# Neural-network predictions for possibly hypothetical materials (not calculations)

- Nd2CuTe4RuO14 [P21/c]: ML-r2SCAN isotopically pure average lattice thermal conductivity at 300 K (r2SCAN, BTE) 2.0 W/m-K
- amorphous tin indium gallium zinc oxide (Sn0.49In0.22Ga0.18Zn0.11O1.69): ML-r2SCAN (remark: a learned potential made the glass) static relative permittivity ε_r 15
- Rb2WCl6 [C2/m]: ML-r2SCAN+U+rVV10 (remark: without LO-TO splitting) highest optical phonon frequency at Γ 335 cm^-1
- Mg(0001) on Li3PO4(110) (lithiophosphate structure): ML-r2SCAN+rVV10 (remark: this method failed a lab check) interfacial work of separation 0.3 J/m^2